These calculated values have been blurred a little, so none is exact.

What does approximate r2SCAN+rVV10 with HSE06 band edges give for the conduction offset (film less substrate) of AgAlS2(101) on top of orthorhombic perovskite BaTiO3(010)? 2.31 eV.
Going by approximate r2SCAN+rVV10, the unrelaxed work of separation for monolayer SnS on NiAl(110) should be about 1.43 J/m².
The approximate HSE06 data give the conduction band offset (GaAs less Ge) for the GaAs-on-Ge(001) heterojunction as about -0.31 eV.
According to approximate r2SCAN+rVV10 with HSE06 band edges, the electron barrier for the Cr(100)/CuInTe2(001) contact (remark: this method failed a lab check: a barrier's change between two metals on one substrate) equals 0.63 eV.
The approximate r2SCAN result for the binding energy (positive if they attract) (B_Si(-1) + Ga_Si(-1) → B_Si–Ga_Si(-2)) of B_Si–Ga_Si in 4H-silicon carbide is -0.3 eV.
